ML-DFT-r2SCAN gives GaMg6Cu2 [#136] a −ε1/ε2 at 633 nm of 1.6.
ML-DFT-r2SCAN predicts that SrScAg2 [P4/mmm] has a −ε1/ε2 at 633 nm of 0.2.
ML-DFT-r2SCAN predicts that Zn2Ca2Sr [#36] has a −ε1/ε2 at 633 nm of 1.5.
ML-DFT-r2SCAN gives Ga2CuPt [#2] a −ε1/ε2 at 633 nm of 0.5.
ML-DFT-r2SCAN gives Pd7Sb3 [C2/m] a −ε1/ε2 at 633 nm of 0.3.
ML-DFT-r2SCAN predicts that Sn4Mg3Ac19O36 [#221] has a −ε1/ε2 at 633 nm of 0.0.
ML-DFT-r2SCAN gives Ga4Au5V [#12] a −ε1/ε2 at 633 nm of 0.3.
ML-DFT-r2SCAN predicts that Ga2Mg4La [#65] has a −ε1/ε2 at 633 nm of 0.3.